Task: estimate the ML-r2SCAN meta-GGA result for a dilute Ga solute in Ti (Fm-3m).
Answer: solution enthalpy referenced to the pure solute element -1.26 eV

Task: estimate the ML-r2SCAN with hybrid band edges result for a-Si0.5Ta0.5O1.93N0.21 deposited on GaN (remark: a learned potential made the glass; this method failed a lab check).
Answer: conduction band offset (CBO, Si0.5Ta0.5O1.93N0.21 minus GaN) 1.71 eV

Task: estimate the ML model of the study of adsorption in HSE06+D4 (starting from r2SCAN's structures) result for the (001) face of tetragonal SSiTi (#129).
Answer: energy change on chlorine adsorption using the HSE06 hybrid functional with Grimme's D4 dispersion 0.26 eV

Task: estimate the ML-r2SCAN meta-GGA result for Co9Al7 (Pm-3m).
Answer: ħω_p 3.75 eV

Q: What does ML-r2SCAN with HSE06's shift give for amorphous Al37Y26Zr25La12 oxide (remark: a learned potential made the glass; this method failed a lab check)?
A: The estimated Tauc gap energy ET is 5.49 eV.

Q: What does ML-r2SCAN+rVV10 with HSE06 band edges give for orthorhombic InS(010)/hexagonal MoTe2(0001)?
A: The band offset VBM(InS) − VBM(MoTe2) is -1.44 eV.

Q: What does ML-r2SCAN meta-GGA give for tetragonal Ni3Ta (#139) (remark: without LO-TO splitting)?
A: The ω_max(Γ) is 254 1/cm.

Q: What does ML-r2SCAN meta-GGA give for CoAl on AlN(10-10)?
A: The interface energy is 2.44 J m-2.

Q: What does ML-r2SCAN, without spin-orbit coupling, over all directions give for orthorhombic Ba2CaSe3 (#71)?
A: The CBM effective mass is 0.42 mₑ.

Q: What does ML-RPBE give for the (010) surface of VO (Pmmn)?
A: The energy of carbon adsorption with the revised Perdew–Burke–Ernzerhof (RPBE) functional is 2.88 eV.

Task: estimate the ML-HSE06 hybrid DFT result for monoclinic Bi3S6Sb (#11).
Answer: E_form -0.32 eV/atom

Q: What does ML-r2SCAN+rVV10 give for amorphous Hf30Se70 (remark: a learned potential made the glass)?
A: The E is 41.9 GPa.